Task: estimate the ML-r²SCAN result for the (110) face of Co6 Mn1 Rh1 (#225).
Answer: surface energy σ 2.46 J m⁻²

Task: estimate the ML-r2SCAN+rVV10 result for Al2 S1 Te3 Zn1 (#1).
Answer: hole effective mass mp* 0.67 m_0

Task: estimate the ML-HSE06 + SOC result for In0.4375Ga0.5625As0.5Sb0.5/AlAsSb (Sb fraction 0.5) grown on GaSb(110) (remark: this method failed a lab check).
Answer: valence band lineup (In0.4375Ga0.5625As0.5Sb0.5 measured from AlAs0.5Sb0.5) 0.36 eV

Task: estimate the ML-r²SCAN result for the (100) surface of Hf18ScSn6BC3 (Fm-3m).
Answer: E_ads of CO (r2SCAN) -3.58 eV

Task: estimate the ML-r2SCAN+rVV10 result for the (110) face of Bi2 Ni1 Sr1 (#129).
Answer: surface energy σ 0.66 J m⁻²

Task: estimate the ML-HSE06 + SOC result for In0.1875Al0.4375Ga0.375N/In0.1875Ga0.8125N on GaN(0001) (remark: this method failed a lab check).
Answer: valence band lineup (In0.1875Al0.4375Ga0.375N measured from In0.1875Ga0.8125N) -0.30 eV

Task: estimate the ML-r²SCAN result for CdTe(001) covered by HfRu.
Answer: energy per unit interface area 0.95 J m⁻²

Q: What does ML-r2SCAN+rVV10 give for TaMoN(001)/Ir4Si5(001), lattice match 2 (remark: this method failed a lab check)?
A: The W_sep is 2.27 J m⁻².

Q: What does ML-r²SCAN give for the (011) face of Ba4 Ge11 In1 O16 (#1)?
A: The surface energy σ is 0.40 J m⁻².

Q: What does ML-r²SCAN give for Bi1 Ga1 Hf2 Pt2 (#122)?
A: The B0 is 143 GPa.

Q: What does ML-r2SCAN+rVV10 give for Cs2 Np1 Te3 (#5)?
A: The hole effective mass mp* is 2.70 m_0.

Task: estimate the ML-HSE result for Pd incorporated on the Ti sublattice in F6 Pt1 S1 Ti1 (#87) (remark: further charges may be stable).
Answer: (0/-) charge transition level above the VBM 1.19 eV

Task: estimate the ML-r²SCAN result for amorphous Ge84Hf10Al6 oxide (remark: a learned potential made the glass).
Answer: static dielectric constant ε0 6.83

Q: What does ML-r2SCAN+D4 give for Cu2 I1 K1 O9 Rh1 Ti1 (#149)?
A: The B0 is 70 GPa.

Q: What does ML-r2SCAN with hybrid band edges give for amorphous Y0.8Pr0.2O1.5 on GaN (remark: a learned potential made the glass; this method failed a lab check; 4f levels left out)?
A: The conduction band lineup (Y0.8Pr0.2O1.5 measured from GaN) is 1.39 eV.

Task: estimate the ML-r²SCAN result for Al1 Ir2 Sr1 Ta1 (#119).
Answer: plasma frequency 3.37 eV

Task: estimate the ML-r²SCAN result for amorphous Zr36Ni64 (remark: a learned potential made the glass).
Answer: formation energy -0.35 eV per atom

Q: What does ML-HSE give for As vacancy in ZnSiAs2 (I-42d) (remark: further charges may be stable)?
A: The (0/-) charge transition level above the VBM is 0.64 eV.

Q: What does ML-HSE06 + SOC give for AlAsSb (Sb fraction 0.125)/InGaAs (In fraction 0.5) grown on In0.375Al0.625As(001) (remark: this method failed a lab check)?
A: The valence band lineup (AlAs0.875Sb0.125 measured from In0.5Ga0.5As) is -0.32 eV.

Q: What does ML-r2SCAN+rVV10 give for YNi2(110)/Ca4As2O(001) (remark: this method failed a lab check)?
A: The W_sep is 1.67 J m⁻².

Q: What does ML-r²SCAN give for Ir1 O3 Ru1 (#11) (remark: without LO-TO splitting)?
A: The highest-frequency Γ mode without LO–TO splitting is 673 cm^-1.

Q: What does ML-r²SCAN give for Co5 Si3 (#140)?
A: The intrinsic resistivity at 300 K is 56 uOhm cm.

Q: What does ML-r2SCANh give for As1 H1 Mg2 O5 (#58) (remark: without LO-TO splitting)?
A: The highest-frequency Γ mode without LO–TO splitting is 3692 cm^-1.

Task: estimate the ML-r2SCAN+rVV10 result for amorphous Sn87Ge13 oxide (remark: a learned potential made the glass).
Answer: formation energy -1.71 eV per atom